Estimated by a model fitted to DFT

ordered Si0.5Ge0.5 (F-43m), nickel interstitial migration, ordered zinc-blende, +1 charge state by ML-predicted r²SCAN → migration barrier 0.28 eV
zinc-blende CdTe (F-43m), defect pair of silver incorporated on the cadmium sublattice and calcium incorporated on the cadmium sublattice (Ag_Cd–Ca_Cd) by estimated HSE06 → pairing energy (positive means attraction) for Ag_Cd^0 + Ca_Cd^0 ⇌ (Ag_Cd–Ca_Cd)^0 0.05 eV